A fitted model's guesses for real and hypothetical materials (not first-principles results)

With ML-r2SCAN+rVV10, we obtain for P4/mmm MnIr (101) on top of P3₁21 tellurium (101̄0) (remark: this method failed a lab check) an ideal work of separation (W_sep) of 2.15 J m⁻².
Calculations on the Pb–Si antisite pair in PbSiO₃ [#15] (charge: 0) with ML-r2SCAN yield a defect formation energy E_form of a closely spaced antisite pair of 3.42 eV.
With an ML model of a dielectric-dependent hybrid + spin-orbit coupling, we obtain for the β-Al₀.₇₅In₀.₅Ga₀.₇₅O₃/β-AlGa₀.₇₅In₀.₂₅O₃ heterojunction, pseudomorphic on β-Ga₂O₃(2̄01) (remark: this method failed a lab check) a conduction band lineup (β-AlIn₀.₂₅Ga₀.₇₅O₃ measured from β-Al₀.₇₅In₀.₅Ga₀.₇₅O₃) of 0.43 eV.
With ML-r2SCAN, we obtain for SrFeSi [Cm] a resistivity ρ at 300 K of 83 uOhm cm.